monoclinic Sc$_{8}$Ru$_{2}$Au (P2/m, no. 10) was studied in ML-r2SCAN, where its bulk modulus equals 84 GPa.
Within ML-r2SCAN+rVV10, triclinic AgTe$_{2}$S (P$\bar{1}$, no. 2) is found to have a bulk modulus of 28.4 GPa.